Estimates for ideal, clean interfaces

{"formula": "BaSe₃(001) (P-42₁m) deposited on AlN(11-20) (P6₃mc)", "xc": "ML-r2SCAN+rVV10", "work of separation per unit area [J m⁻²]": 0.7}
{"formula": "MgCu₂(100) (Fd-3m) deposited on Ag(111) (Fm-3m)", "xc": "ML-r2SCAN+rVV10", "work of separation per unit area [J m⁻²]": 2.3}
{"formula": "TiGa₃(112) (I4/mmm) deposited on Mo₃Ga(110) (Pm-3n)", "xc": "ML-r2SCAN+rVV10", "work of separation per unit area [J m⁻²]": 4.1}
{"formula": "Fm-3m LaMg3(100) on R-3c LaCuO3(01-12)", "xc": "ML-r2SCAN+rVV10", "work of separation per unit area [J m⁻²]": 8.1}
{"formula": "BaNbO₃(100) (Pm-3m) deposited on ThRh₃(111) (Pm-3m)", "xc": "ML-r2SCAN+rVV10", "work of separation per unit area [J m⁻²]": 2.4}
{"formula": "FePt(101) (P4/mmm) deposited on Ta₃Al₂C(100) (P4₁32)", "xc": "ML-r2SCAN+rVV10", "work of separation per unit area [J m⁻²]": 3.7}
{"formula": "P6222 NbGe2(10-10) on Pmn21 Ag3AsS4(010)", "xc": "ML-r2SCAN+rVV10", "remark": "this method failed a lab check: work of separation", "work of separation per unit area [J m⁻²]": 1.6}
{"formula": "I4/mmm MoSi2(110) on Pnna BiNbO4(010)", "xc": "ML-r2SCAN+rVV10", "remark": "this method failed a lab check: work of separation", "work of separation per unit area [J m⁻²]": 0.6}
{"formula": "Zr₅Si₃(10-10) (P6₃/mcm) deposited on GaAs(110) (F-43m)", "xc": "ML-r2SCAN+rVV10", "remark": "this method failed a lab check: work of separation", "work of separation per unit area [J m⁻²]": 2.4}
{"formula": "Be(10-10) (P6₃/mmc) deposited on BeO₂H₂(001) (P2₁2₁2₁)", "xc": "ML-r2SCAN+rVV10", "remark": "this method failed a lab check: work of separation", "work of separation per unit area [J m⁻²]": 0.8}
{"formula": "PdSb₂(100) (Pa-3) deposited on YF₃(010) (Pnma)", "xc": "ML-r2SCAN+rVV10", "remark": "this method failed a lab check: work of separation", "work of separation per unit area [J m⁻²]": 0.2}
{"formula": "Pnnm CuSe2(001) on I4/mmm TaNi2(001)", "xc": "ML-r2SCAN+rVV10", "work of separation per unit area [J m⁻²]": 3.2}